A fitted model's guesses (not simulated directly).

[ML-r²SCAN] LaCoNi12Ge8 in P1 (remark: without LO-TO splitting): highest Γ-point phonon frequency = 313 cm-1
[ML-HSEsol] triclinic Cl6I4LiThU in P-1 (remark: without LO-TO splitting): highest Γ-point phonon frequency = 317 cm-1
[ML-r²SCAN] orthorhombic Ca3ClLaO8Se2 in Pmmn (remark: without LO-TO splitting): highest Γ-point phonon frequency = 831 cm-1
[ML-r2SCAN+U] triclinic B2NiO7W in P1 (remark: without LO-TO splitting): highest Γ-point phonon frequency = 1294 cm-1